Machine-learning estimates for possibly hypothetical materials (not calculations).

ML-DFT (r2SCAN) gives the (111) surface plane of InPtSn intermetallic (Pnma, orthorhombic) a γ<sub>surf</sub> of 0.81 J/m^2.
ML-r²SCAN+rVV10 gives the (100) surface plane of strontium lanthanum aluminum oxide SrLa<sub>2</sub>Al<sub>2</sub>O<sub>7</sub> (I4/mmm, tetragonal) a γ<sub>surf</sub> of 1.63 J/m^2.